Estimated by a model fitted to DFT

When a film of NbP(101) [I4_1md] on MgF2(100) [P4_2/mnm] is calculated with ML-predicted r2SCAN+rVV10 (remark: this method failed a lab check: work of separation), the ideal work of separation (W_sep) is 0.4 J/m2.
We ran ML-predicted r2SCAN+rVV10 on a film of Pd4Se(001) [P-42_1c] on DyH2(110) [Fm-3m] and found that its ideal work of separation (W_sep) is 3.1 J/m2.
When P213 CoSi(110) on Ama2 Sr2SnS4(100) is calculated with ML-predicted r2SCAN+rVV10 (remark: this method failed a lab check: work of separation), the ideal work of separation (W_sep) is 0.7 J/m2.
We ran ML-predicted r2SCAN+rVV10 on a film of In(001) [I4/mmm] on Bi2O2Se(112) [I4/mmm] (remark: this method failed a lab check: work of separation) and found that its ideal work of separation (W_sep) is 0.8 J/m2.
When a film of Ba2ZnSb2(010) [Ibam] on SrO(100) [Fm-3m] is calculated with ML-predicted r2SCAN+rVV10, the ideal work of separation (W_sep) is 0.5 J/m2.
When a film of WB2(0001) [P6_3/mmc] on CoSn2(101) [I4/mcm] is calculated with ML-predicted r2SCAN+rVV10, the ideal work of separation (W_sep) is 3.5 J/m2.
When a film of NiB(111) [Cmcm] on La2O3(110) [Ia-3] is calculated with ML-predicted r2SCAN+rVV10 (remark: this method failed a lab check: work of separation), the ideal work of separation (W_sep) is 0.9 J/m2.
We ran ML-predicted r2SCAN+rVV10 on a film of LiPd(0001) [P-6m2] on Pb(110) [Fm-3m] and found that its ideal work of separation (W_sep) is 2 J/m2.